Approximate values: calculated results with some random noise added.

The approximate r²SCAN prediction for the change in the band offsets of Si$_{0.75}$Ge$_{0.25}$ relative to Si of substitutional Pb on Ge or Si sites at the Si$_{0.75}$Ge$_{0.25}$/Si(110) interface (0.6×10¹⁴ per cm²) (remark: the alloy is an ordered stand-in) is 0.00 eV.
At the approximate r²SCAN level, the lowest total energy found for defects 4.31 Å apart minus that of the nearest pair in the +1 charge state for the C$_\text{O}$–Mo$_\text{In}$ center in bixbyite In$_2$O$_3$ (remark: a level of C_O–Mo_In may be missing) is about 1.7 eV.
[approximate r²SCAN] The energy to transfer the dopant from the Si$_{0.75}$Ge$_{0.25}$ interior to the interface for substitutional Al on Ge or Si sites at the Si$_{0.75}$Ge$_{0.25}$/Si(001) interface (0.84×10¹⁴ per cm²) (remark: the alloy is an ordered stand-in) is 0.0 eV.
If you need the highest transition state energy for dopant hopping for the N–vacancy pair moving on the Si sublattice in SiC (#186, 4H, q = -2, unpaired electrons: 1), approximate r²SCAN gives 4.32 eV.
Result for the P$_\text{Ge}$–Vac$_\text{O}$ center in hexagonal GeO$_2$ (remark: P_Ge–v_O(0) is lower with its parts further apart), approximate HSE06 level, acceptor level (0/-1) above E$_v$: 4.3 eV.
The predicted segregation energy relative to the bulk for silicon contacted by amorphous Ti$_{0.50}$Si$_{0.50}$ (sample 14) with In in place of Si at site 4 of plane 3 (4 neighboring Si atoms), using approximate HSE06+SOC, is about -1.3 eV.
If approximate r2SCAN+rVV10 with HSE06 band edges is used for 1L-GaS/1L-ZrSe$_2$, the resulting conduction band offset of GaS with respect to ZrSe$_2$ is about 1.60 eV.
The approximate HSE06 data give the binding energy of the complex (energy cost of separating the pair) for neutral defects for the O$_\text{As}$–Vac$_\text{As}$ center in cubic AlAs (remark: the host may rearrange around O_As–v_As(0); O_As–v_As can rearrange into a lower defect) as 1.2 eV.
Estimated binding energy of the complex (energy cost of separating the pair) for (Mg$_\text{Zn}$–N$_\text{O}$)$^{+4}$ formed from Mg$_\text{Zn}^{0}$ + N$_\text{O}^{+4}$ for the Mg$_\text{Zn}$–N$_\text{O}$ center in InGaZnO$_4$ (#10, an ordered alloy) (remark: Mg_Zn–N_O(+4) has rearranged away from the named sites; Mg_Zn–N_O(+4) may not be converged; N_O(+4) may not be converged) (approximate HSE06): about -0.8 eV.
When Se in place of Ge or Si at the interface of Si0.5Ge0.5 on Si(001) (1.69×10¹⁴ per cm²) (remark: the alloy is an ordered stand-in) is treated with approximate HSE06, the energy to transfer the dopant from the Si$_{0.5}$Ge$_{0.5}$ interior to the interface is -0.13 eV.
Estimated binding energy of the complex (energy cost of separating the pair) for (Ge$_\text{Si}$–O$_\text{i}$)$^{0}$ formed from Ge$_\text{Si}^{0}$ + O$_\text{i}^{0}$ for the Ge$_\text{Si}$–O$_\text{i}$ center in 4H-SiC (approximate r²SCAN): 0.1 eV.
[approximate r2SCAN+rVV10 with HSE06 band edges] The valence band offset of PdSe$_2$ with respect to MoSSe for MoSSe on PdSe2 (remark: this method failed a lab check: barrier for holes) is about -0.17 eV.
